Estimated by a model fitted to DFT

Task: estimate the ML-estimated HSE06 result for Hf on Ga's site next to interstitial Cr in zinc-blende GaAs (remark: shallow levels aren't counted).
Answer: transition level below conduction band (+2/+1) 0.76 eV

Q: What does ML-estimated HSE06 give for a nearest-neighbor pair of Li substituting for Hf and F substituting for O in baddeleyite-type HfO2?
A: The binding energy (positive if they attract) (between neutral defects) is 5.34 eV.

Task: estimate the ML-predicted HSE06 result for the 1NN complex of interstitial N with Ge at a site normally held by In in bixbyite In2O3 (space group Ia-3) (remark: shallow levels aren't counted).
Answer: ε(+1/0) referenced to the valence band edge 1.86 eV

Task: estimate the ML-predicted HSE06 result for the first-neighbour pair formed by one O atom in place of a host C atom and a single Mo atom replacing C in 4H-SiC.
Answer: binding energy (positive if they attract) (Mo_C(0) + O_C(0) → Mo_C–O_C(0)) 1.28 eV

Task: estimate the ML-HSE06 result for the Ga_O substitutional defect next to one Na atom in place of a host Ge atom in alpha-quartz GeO2 (space group P3121).
Answer: binding energy (attraction positive) for Ga_O(+1) + Na_Ge(-1) → Ga_O–Na_Ge(0) 5.95 eV

Q: What does surrogate HSE06 give for C on Zn's site next to Sn on Zn's site in B4 ZnO?
A: The binding energy (positive if they attract) (C_Zn(0) + Sn_Zn(+1) → C_Zn–Sn_Zn(+1)) is 1.04 eV.

Task: estimate the estimated r2SCAN result for Ti migration by the interstitial mechanism in BAs (space group F-43m) (zinc-blende, charge +2).
Answer: migration barrier 2.55 eV

Q: What does ML-HSE06 give for O on the Al site paired with an O interstitial in corundum (Al2O3) (remark: shallow levels aren't counted)?
A: The ε(-3/-5) referenced to the valence band edge is 5.99 eV.